K2NaNpH2O6 [Fmm2, #42] / ML-r2SCAN + spin-orbit coupling / spin-splitting coefficient α_VB: 0.101 eV Å
Na2Ga2SiS6 [Fdd2, #43] / ML-r2SCAN + spin-orbit coupling / spin-splitting coefficient α_VB: 0.073 eV Å
CaHF2 [C2/m, #12] / ML-r2SCAN + spin-orbit coupling / spin-splitting coefficient α_VB: 0.000 eV Å
CsInZrF6 [P-31c, #163] / ML-r2SCAN + spin-orbit coupling / spin-splitting coefficient α_VB: 0.000 eV Å
RaSiN2 [Cmce, #64] / ML-r2SCAN + spin-orbit coupling / spin-splitting coefficient α_VB: 0.000 eV Å
Ge5H9CdClN2S3 [P-1] / ML-r2SCAN + spin-orbit coupling / spin-splitting coefficient α_VB: 0.000 eV Å
NaLaCe2N4 [Cmcm] / ML-r2SCAN + spin-orbit coupling / spin-splitting coefficient α_VB: 0.000 eV Å
Na2Pd(CN)4 [P21/c] / ML-r2SCAN + spin-orbit coupling / spin-splitting coefficient α_VB: 0.000 eV Å